Neural-network predictions.

ML-r2SCAN+rVV10 run on Ba₄H₅N₃O₅ (Cmc2₁, orthorhombic) finished: distance to the next conduction band = 0.0 eV
ML-r2SCAN run on KNaWO₂F₄ (P-1, triclinic) finished: distance to the next conduction band = 0.1 eV
ML-r2SCAN+rVV10 run on CsInI4 (R3c) finished: distance to the next conduction band = 0.1 eV
ML-r2SCAN run on Ge2Te3 (C2) finished: distance to the next conduction band = 0.2 eV
ML-r2SCAN run on CaZn2Si3O9 (P-1) finished: distance to the next conduction band = 1.9 eV
ML-r2SCAN+rVV10 run on C₁₀H₇NCl (P-1, triclinic) finished: distance to the next conduction band = 0.9 eV
ML-r2SCAN+rVV10 run on CsTlBeBr₄ (P2₁/m, monoclinic) finished: distance to the next conduction band = 0.2 eV
ML-r2SCAN+rVV10 run on Sr₂PAt (R-3m, rhombohedral) finished: distance to the next conduction band = 1.6 eV
ML-r2SCAN run on CaOsF₆ (P-31c, trigonal) finished: distance to the next conduction band = 0.0 eV
ML-r2SCAN+rVV10 run on Sr5As2O2 (Ima2) finished: distance to the next conduction band = 0.7 eV
ML-r2SCAN run on RbH₂PO₂ (Pnma, orthorhombic) finished: distance to the next conduction band = 0.0 eV
ML-r2SCAN run on Hf₂Rh₂GaSb (I-42d, tetragonal) finished: distance to the next conduction band = 0.0 eV
ML-r2SCAN+rVV10 run on MgSc₂HfTe₆ (P-31c, trigonal) finished: distance to the next conduction band = 0.0 eV
ML-r2SCAN+rVV10 run on Ge₂₈H₁₀F₁₀ (P-1, triclinic) finished: distance to the next conduction band = 0.2 eV
ML-r2SCAN run on Li4TlSbO6 (C2) finished: distance to the next conduction band = 3.4 eV
ML-r2SCAN run on SbO₂ (I4₁/a, tetragonal) finished: distance to the next conduction band = 0.1 eV
ML-r2SCAN+rVV10 run on ordered NaBr₀.₇₅Cl₀.₂₅ (Cmmm, orthorhombic) finished: distance to the next conduction band = 1.6 eV
ML-r2SCAN run on AgCrClSe₃ (Pbca, orthorhombic) finished: distance to the next conduction band = 0.0 eV
ML-r2SCAN+rVV10 run on NaVSe₂ (P2₁/m, monoclinic) finished: distance to the next conduction band = 0.3 eV
ML-r2SCAN run on Sr₂AmSbO₆ (P2₁/c, monoclinic) finished: distance to the next conduction band = 0.0 eV
ML-r2SCAN run on Rb₂Ti₃C₂O₁₁ (P2₁/c, monoclinic) finished: distance to the next conduction band = 0.0 eV
ML-r2SCAN run on CaAl₂GeO₆ (R-3, rhombohedral) finished: distance to the next conduction band = 2.1 eV
ML-r2SCAN+rVV10 run on K2YbCaBi2 (P-4m2) finished: distance to the next conduction band = 0.5 eV
ML-r2SCAN+rVV10 run on Li₂SrCaBi₂ (P-3m1, trigonal) finished: distance to the next conduction band = 0.7 eV
ML-r2SCAN+rVV10 run on W4H9N4Ir (P-1) finished: distance to the next conduction band = 0.4 eV
ML-r2SCAN run on Ba3Sc2O5Cl2 (I4/mmm) finished: distance to the next conduction band = 0.1 eV
ML-r2SCAN+rVV10 run on C16H10N2OV (P-1) finished: distance to the next conduction band = 0.2 eV
ML-r2SCAN+rVV10 run on RbN₄O₃SeF₉ (P2₁/c, monoclinic) finished: distance to the next conduction band = 0.0 eV
ML-r2SCAN run on LiAlGeF₆ (P312, trigonal) finished: distance to the next conduction band = 1.3 eV
ML-r2SCAN run on UWO₆ (P2₁/c, monoclinic) finished: distance to the next conduction band = 0.0 eV
ML-r2SCAN+rVV10 run on Na₂CdGeAs₂ (P3m1, trigonal) finished: distance to the next conduction band = 0.7 eV
ML-r2SCAN run on NdSc₂AsO₇ (P2₁/c, monoclinic) finished: distance to the next conduction band = 0.1 eV